However they are worded, all statements below give machine-learned estimates of the named method's results, not calculations or measurements. Some random noise has been added.

The predicted binding energy (energy released when two neutral defects form a neutral pair) for Ge with the N-on-Ge substitution sitting right next to Cl on a host lattice site, using ML-HSE06, is 1.9 eV.
Within the ML-HSE06 approximation, the binding energy (separated minus paired, all defects neutral) for Ca occupying one Ge site directly beside the H interstitial in germanium takes the value 2.1 eV.
The short answer is that the ML-HSE06 stepwise interstitial binding energy for interstitial Ag trapped by a vacant site bordered by three Sb in substitutional positions in germanium (remark: all defects neutral) is 2.66 eV.
What does ML-HSE06 give for the stepwise interstitial binding energy of an interstitial C atom attached to a vacant site bordered by two Zn in substitutional positions in Ge (remark: all defects neutral)? about 4.3 eV.
